Neural-network predictions.

Q: What does ML-r2SCAN give for monoclinic K5CsF6 (C2/m)?
A: The formation enthalpy is -2.91 eV/atom.

Q: What does ML-r²SCAN+rVV10 give for monolayer BiOBr on graphite?
A: The work of separation without relaxation is 0.26 J/m^2.

Q: What does ML-r²SCAN with HSE06 band edges give for TiRu/N-terminated diamond(001) (remark: this method failed a lab check)?
A: The electron injection barrier is 3.44 eV.

Q: What does ML-r2SCAN give for La2TeS2 (C2/m)?
A: The estimated electronic band gap is 1.90 eV.

Q: What does ML-HSE06 give for At vacancy in Sr(OH)At (Pnma) (remark: further charges may be stable)?
A: The charge-state transition level (1+/0) referenced to the VBM is 3.52 eV.

Task: estimate the ML-r2SCAN result for the MgSc–a-Al2O3 interface (remark: a learned potential made the glass; this method failed a lab check).
Answer: effective work function of the metal on the dielectric 3.39 eV

Task: estimate the ML-r²SCAN with HSE06 band edges result for interstitial O in Sc3InS6 (R3) (in the growth that favours it most) (remark: further charges may be stable).
Answer: defect formation energy at mid-gap 1.80 eV

Q: What does ML-r2SCAN give for monoclinic AgNiLaCa2Ge3 (C2/m)?
A: The bulk modulus is 68 GPa.

Q: What does ML-r²SCAN+rVV10 with HSE06 band edges give for the Pd(110)/single-layer HfSe2 junction (remark: this method failed a lab check)?
A: The electron injection barrier is 0.40 eV.

Task: estimate the ML model of a dielectric-dependent hybrid+SOC result for the SrZrxTi1−xO3 (x = 0.75)/BaxPb1−xTiO3 (x = 0.5) heterojunction grown on LaInO3(001) (remark: this method failed a lab check).
Answer: VBO (SrZr0.75Ti0.25O3 relative to Ba0.5Pb0.5TiO3) -1.01 eV

Task: estimate the ML-HSE06+SOC result for the InxGa1−xN (x = 0.125)/AlxGa1−xN (x = 0.5) heterojunction grown on AlN(0001) (remark: this method failed a lab check).
Answer: VBO (In0.125Ga0.875N relative to Al0.5Ga0.5N) 0.67 eV

Task: estimate the ML-HSE06 result for Mg_Al in tetragonal ordered In0.5Al0.5N (I-42d) (remark: further charges may be stable).
Answer: charge-state transition level (0/1-) referenced to the VBM 0.51 eV

Q: What does ML-r²SCAN+rVV10 give for the (10-10) hexagonal Rb5PS surface (P6_3/mmc)?
A: The ionization energy is 1.74 eV.

Task: estimate the ML-r²SCAN on a learned potential's paths result for vacancy-mediated vanadium self-diffusion in orthorhombic RuV5 (Cmmm) (path: the easiest).
Answer: Em 0.73 eV

Q: What does ML-HSE06+D3 give for MgBiSe2F (P21/m)?
A: The static εr is 31.5.

Q: What does ML-r2SCAN give for neutral V_S in cubic ordered Mg0.25Zn0.75S (P-43m) (S-rich)?
A: The E_form is 4.19 eV.

Q: What does an ML model of the study of adsorption in HSE06+D4 (starting from r²SCAN's structures) give for the (111) tetragonal PdNi6Co6Al4Ti3 surface (P4/mmm)?
A: The H adsorption energy (HSE06+D4) is -1.07 eV.

Task: estimate the ML-r²SCAN+rVV10 result for tetragonal KLu(C2O4)2·4H2O (I4_1/a).
Answer: formation enthalpy -1.49 eV/atom

Task: estimate the ML-r2SCAN result for CsClO4 (Pnma).
Answer: me* 0.56 m_0

Task: estimate the ML-HSE06 result for rhombohedral BiV3Rb4F16 (R3).
Answer: estimated electronic band gap 3.52 eV

Q: What does ML-r²SCAN+rVV10 give for amorphous In2O3-Y2O3-HfO2-SnO2 (24.8 mol% Y2O3, 15.4 mol% HfO2 and 13.7 mol% SnO2, balance In2O3) (remark: a learned potential made the glass)?
A: The mass density (ρ) is 6.63 g/cc.

Task: estimate the ML-r²SCAN+rVV10 result for the (105) orthorhombic Cu2KCl3 surface (Immm).
Answer: E_surf 0.26 J/m^2

Q: What does an ML model of a dielectric-dependent hybrid+SOC give for β-Al1.5In0.25Ga0.25O3/β-Al1.25Ga0.75O3 on β-Ga2O3(−201) (remark: this method failed a lab check)?
A: The CBO (β-Al1.25Ga0.75O3 relative to β-Al1.5In0.25Ga0.25O3) is 0.00 eV.

Q: What does ML-HSE06 give for orthorhombic BiYLi2S4 (Imma)?
A: The estimated electronic band gap is 2.65 eV.

Task: estimate the ML-r2SCAN result for amorphous Al2O3-SrO-MgO-SiO2 (25.2 mol% SrO, 22.5 mol% MgO and 19.9 mol% SiO2, balance Al2O3) (remark: a learned potential made the glass).
Answer: energy of formation -3.12 eV/atom

Task: estimate the ML-r2SCAN result for amorphous Si0.77Al0.16Ti0.07O1.1N0.54 (remark: a learned potential made the glass).
Answer: energy of formation -2.25 eV/atom

Q: What does ML-r2SCAN give for the (100) orthorhombic AlSe2H surface (Pnma)?
A: The E_surf is 0.12 J/m^2.

Q: What does ML-r²SCAN+rVV10 with HSE06 band edges give for Pd(001)/AlN(10−10) (wurtzite type)?
A: The electron injection barrier is 3.61 eV.

Q: What does ML-r²SCAN with HSE06 band edges give for Hf4CuSi4 on ZnO(000-1) (remark: this method failed a lab check)?
A: The electron injection barrier is 0.08 eV.

Task: estimate the ML-r2SCAN result for tetragonal SnRu5Ta2B2 (P4/mbm).
Answer: formation enthalpy -0.49 eV/atom

Task: estimate the ML-r2SCAN result for tetragonal Zn3PtMg (I4mm).
Answer: ωp 6.51 eV

Q: What does ML-HSE06 give for the (100) surface of Ba3In2As4 (Pnnm) (from the bulk band edges)?
A: The ionization energy is 3.28 eV.